# Properties predicted by machine learning for materials that may not exist

Calculations on BiNS (space group P21/c) with ML-r2SCAN (remark: without LO-TO splitting) yield a highest optical phonon frequency at Γ of 2228 cm⁻¹.
With ML-r2SCAN+rVV10, we obtain for P63/mmc V2AlC(0001) on Fm-3m TiC(100), fit 2 (remark: this method failed a lab check) a work of separation (WoS) of 4.37 J m⁻².
Calculations on amorphous Si92Sc8 oxynitride with 32% N with ML-HSE06 (remark: a learned potential made the glass) yield an estimated Eg including tail states of 4.35 eV.
Calculations on the Ta₃Tl/HfO₂ interface with ML-r2SCAN (remark: a learned potential made the glass) yield an unrelaxed W_sep of 1.35 J m⁻².
Calculations on a-Si₀.₆₆La₀.₃₄O₀.₉₁₅N₀.₆₁ with ML-r2SCAN (remark: a learned potential made the glass) yield an estimated Eg including tail states of 3.21 eV.
Calculations on the AuAl₂/GaAs(100) interface with ML-r2SCAN yield an interfacial energy γ of 0.94 J m⁻².
Calculations on a NbC(100) contact to monolayer ZrS₂ with ML-r2SCAN+rVV10 yield an unrelaxed work of adhesion of 1.06 J m⁻².
Calculations on F₄Se₈SiTl₈V₃ (space group Cmmm, No. 65) with ML-r2SCAN yield an estimated VBM–CBM gap of 0.00 eV.
Calculations on the (101̄) surface of NbO₄Y (space group P2/c, No. 13) with ML-RPBE yield a ΔE_N (RPBE) of 2.56 eV.
Calculations on Al₂Mn₅Si₃ (space group Cmmm, No. 65) with ML-r2SCAN yield a bulk modulus K of 120 GPa.
Calculations on CdSO₄·H₂O (space group P2₁/c, No. 14) with ML-r2SCANh (remark: without LO-TO splitting) yield a highest optical phonon frequency at Γ of 3327 cm⁻¹.
With ML-r2SCAN+rVV10, we obtain for amorphous Si54La17Hg16Al13 oxide (remark: a learned potential made the glass) a mass per unit volume of 4.03 g cm⁻³.
Calculations on Al₂MgTe₄ (space group Amm2, No. 38) with ML-r2SCAN+rVV10 (remark: without LO-TO splitting) yield a highest optical phonon frequency at Γ of 384 cm⁻¹.
With ML-r2SCAN+rVV10, we obtain for a-Al₀.₄₂Si₀.₃₈B₀.₂O₀.₉₁₇N₀.₅₁₆ (remark: a learned potential made the glass) a ΔEf of -2.24 eV per atom.
With ML-r2SCAN, we obtain for AuC₄Fe₆Ru₆Tc (space group Cmmm, No. 65) a bulk modulus K of 247 GPa.
With ML-r2SCAN+rVV10, we obtain for an Al(100) contact to monolayer α-In₂Se₃ (tetrahedral In down) an unrelaxed work of adhesion of 0.29 J m⁻².
With ML-HSE06, we obtain for K3SbO4 (space group P2/c) an estimated VBM–CBM gap of 3.76 eV.
With ML-r2SCAN with HSE06 band edges, we obtain for beryllium at the boron position in BO₃Sm (space group C2/c, No. 15) (in the growth that favours it most) (remark: further charges may be stable) a defect formation energy with EF halfway between the VBM and CBM of -0.70 eV.
With ML-HSE06 + SOC, we obtain for the interface of Ge with GaSb₀.₆₂₅As₀.₃₇₅, pseudomorphic on In₀.₇₅Al₀.₂₅As(001) (remark: this method failed a lab check) a conduction band discontinuity ΔEc (positive if higher in GaAs₀.₃₇₅Sb₀.₆₂₅) of 0.38 eV.
With ML-r2SCAN, we obtain for Pu₄SbTe₃ (space group P6₃/mmc, No. 194) a resistivity ρ at 300 K of 93 uOhm cm.
Calculations on La₂NiTi (space group Amm2, No. 38) with ML-r2SCAN yield a plasma energy of 2.50 eV.
With ML-r2SCAN, we obtain for Ge₃Ni (space group P2₁, No. 4) an estimated VBM–CBM gap of 0.00 eV.
Calculations on the SrTiO₃(100) [Pm3̄m]/CdSe(111)A [F4̄3m] heterointerface with ML-r2SCAN+rVV10 with HSE06 band edges yield a valence band discontinuity ΔEv (positive if higher in SrTiO₃) of -1.86 eV.
Calculations on Rb3ReO4 (space group I-42m) with ML-r2SCAN yield a hole eff. mass of 8.6 mₑ.